Learned estimates of DFT results for real and hypothetical materials

ML-r2SCAN+rVV10 with HSE06 band edges predicts that the spinel ZnAl2S4(110)/cubic GaAs(110) interface has an Ev(ZnAl2S4) - Ev(GaAs) of -1.96 eV.

ML-r2SCAN+rVV10 predicts that trigonal silver lithium actinium nitride (AgLi2AcN2) (#164) has a conduction-band effective mass of 0.51 mₑ.

ML-r2SCAN predicts that elpasolite BiNaRb2F6 has an estimated VBM–CBM gap of 5.48 eV.

ML-PBEsol + spin-orbit coupling gives PtSe (R-3m) a room-temperature resistivity of 14.8 micro-ohm cm.

ML-r2SCAN+rVV10 gives triclinic C11H10VN2O5 (#2) an estimated VBM–CBM gap of 1.68 eV.

ML-HSE06 gives the (001) surface plane of tetragonal Bi2EuO4Cl (#123) (from the bulk band edges) a VBM depth below vacuum of 7.71 eV.

ML-r2SCAN+rVV10 on a learned potential's paths gives selenium vacancy migration in tetragonal Ba8As5Se (#82) (path: the easiest) a migration energy barrier of 1.89 eV.

ML-r2SCAN gives a stack with a mixed oxide of radium (50%) and zirconium (50%) between amorphous SiO2 and amorphous HfO2 (remark: a learned potential made the glass; this method failed a lab check; the HfO2 is largely crystalline) a gate threshold voltage shift of -0.739 V.